Machine-learning estimates (not simulated directly):

With ML-r²SCAN, we obtain for HfMg3Al10Ir3 (P63/mcm) a transverse sound speed of 3.29 km/s.
With ML-r²SCAN, we obtain for La$_3$RuGe$_3$ (Cmcm) a transverse sound speed of 2.14 km/s.
With ML-r²SCAN, we obtain for CaTi$_2$Rh$_3$ (P4/mmm) a transverse sound speed of 2.68 km/s.
Calculations on Mn$_2$Al$_5$Ga$_5$Co$_4$Rh$_4$ (Immm) with ML-r²SCAN yield a transverse sound speed of 3.25 km/s.
With ML-r²SCAN, we obtain for ZrSc$_2$TiAl$_4$Zn$_2$Pd$_2$ (P6$_3$mc) a transverse sound speed of 3.42 km/s.
With ML-r²SCAN, we obtain for Al$_2$Zr$_5$N$_3$ (R-3m) a transverse sound speed of 4.38 km/s.
With ML-r²SCAN, we obtain for Nb$_5$Ru$_6$Zn (Immm) a transverse sound speed of 2.77 km/s.
Calculations on NaZn(TeO$_3$)(OH) (Pc) with ML-r²SCAN yield a transverse sound speed of 2.11 km/s.
Calculations on Mo2Te3 (P-1) with ML-r²SCAN+rVV10 yield a transverse sound speed of 1.91 km/s.
With ML-r²SCAN, we obtain for Sc$_2$SiBSe (P-6m2) a transverse sound speed of 4.61 km/s.
Calculations on SrZn$_2$S$_4$ (Fdd2) with ML-r²SCAN yield a transverse sound speed of 2.49 km/s.
Calculations on NbRh$_2$Sb$_2$ (P-3m1) with ML-r²SCAN yield a transverse sound speed of 1.89 km/s.